Surrogate-model predictions

4H-silicon carbide (space group P63mc, hexagonal), In_Si–O_i complex | ML-estimated DFT-HSE06 (remark: shallow levels aren't counted) | donor ionization energy (+/0) 2.77 eV
α-alumina (space group R-3c, rhombohedral), F_O–Be_i complex | ML-predicted DFT-HSE06 (remark: shallow levels aren't counted) | (3+/+) thermodynamic transition level above the valence band edge 5.24 eV